# Approximate values from a learned model for real and hypothetical materials (not first-principles results)

crystal	symmetry	method	result
tetragonal yttrium scandium indium oxide Y₄Sc₃InO₁₂	I4₁/amd	ML-r2SCAN	predicted energy gap 3.72 eV
hexagonal CaY₃Zn₄Ni₁₆ intermetallic	P6₂22	ML-PBEsol	bulk resistivity at room temperature 29.8 μΩ cm